A fitted model's guesses for real and hypothetical materials:

[ML-r2SCAN+U] BaLaCo2O6 (P4/mmm): resistivity–mean free path product along the best axis = 25.9 ×10⁻¹⁶ Ω m²